Estimates for ideal, clean interfaces

film of MoP(10-10) (P-6m2) on Na3OCl(100) (Pm-3m) by ML-predicted r2SCAN+rVV10 (remark: this method failed a lab check: work of separation) => ideal work of separation 1.9 J m⁻²
film of TiSi(001) (Pnma) on Fe4N(110) (Pm-3m) by ML-predicted r2SCAN+rVV10 => ideal work of separation 3.5 J m⁻²
film of HfSe3(001) (P21/m) on RbI(110) (Fm-3m) by ML-predicted r2SCAN+rVV10 => ideal work of separation 0.3 J m⁻²
film of SrPd2(111) (Fd-3m) on Nb2AlC(0001) (P63/mmc) by ML-predicted r2SCAN+rVV10 => ideal work of separation 2.8 J m⁻²